Estimates for ideal, clean interfaces

compound  theory  remark  work of separation [J/m²]
Cmcm YSi(010) on Fd-3m LiGa(110)  ML-r2SCAN+rVV10  -  1.6
F-43m BP(110) with a Fd-3m ZrMo2(110) overlayer  ML-r2SCAN+rVV10  this method failed a lab check: work of separation  3.9
Pm-3m ThRh3(111) with a Fm-3m Co2MnSi(111) overlayer  ML-r2SCAN+rVV10  -  3.9
Fm-3m LiCl(100) with a P6/mmm BaAg5(10-10) overlayer  ML-r2SCAN+rVV10  this method failed a lab check: work of separation  0.4
Pm-3n W(100) on P4/nmm BiOCl(001)  ML-r2SCAN+rVV10  this method failed a lab check: work of separation  0.8
Cmcm YGe(010) with an I41/amd Zr9S2(101) overlayer  ML-r2SCAN+rVV10  -  2.8
I-42m Cu2CdSnS4(001) with a Pm-3m YbHg(100) overlayer  ML-r2SCAN+rVV10  this method failed a lab check: work of separation  2.7
P63/mmc Ti3AlC2(0001) with an Im-3m Mo(100) overlayer  ML-r2SCAN+rVV10  -  4.3
P4/mmm CuAu(110) with a Fm-3m CoSi2(110) overlayer  ML-r2SCAN+rVV10  -  3
P213 CoSi(110) with a Pm-3m LaPd3(100) overlayer  ML-r2SCAN+rVV10  -  3.5
Pm-3m NdCd(100) with a R-3m Ti5Al2C3(0001) overlayer  ML-r2SCAN+rVV10  -  2.9
Fm-3m RbI(100) with an I4/mmm Gd2BiO2(101) overlayer  ML-r2SCAN+rVV10  this method failed a lab check: work of separation  0.4
Pm-3m LaPd3(111) on Cm InGa3N4(010) [wurtzite (11-20)]  ML-r2SCAN+rVV10  this method failed a lab check: work of separation  2.1
Fm-3m CeO2(110) with a Pnma YAlO3(001) overlayer  ML-r2SCAN+rVV10  -  1.8
P63/mmc Zr(0001) on P4/nmm BiOBr(001)  ML-r2SCAN+rVV10  this method failed a lab check: work of separation  1
P63/mcm Sc5Ge3(0001) with a P4/mmm TiAl(110) overlayer  ML-r2SCAN+rVV10  -  2.3
P-3m1 SnSe2(0001) with a Fm-3m PtSn2(111) overlayer  ML-r2SCAN+rVV10  this method failed a lab check: work of separation  0.5
I4/mcm W5Si3(101) with an Immm Nb3B4(001) overlayer  ML-r2SCAN+rVV10  -  5.1
Cmcm Hf3AlN(001) with an I4/mmm Gd2BiO2(103) overlayer  ML-r2SCAN+rVV10  -  2.4
Fd-3m ScNi2(111) on P63/mmc Os(0001)  ML-r2SCAN+rVV10  -  5.2
Fm-3m SnTe(110) with a Fddd Sc2Se3(001) overlayer  ML-r2SCAN+rVV10  -  0.5
P63/mmc Nb2GaC(0001) with a Fm-3m Rh(111) overlayer  ML-r2SCAN+rVV10  -  6
Pnma Cs2S(100) with a Fm-3m SrO(100) overlayer  ML-r2SCAN+rVV10  -  0.3
P4/mmm CoPt(001) with a Fd-3m MgCu2(111) overlayer  ML-r2SCAN+rVV10  -  3.5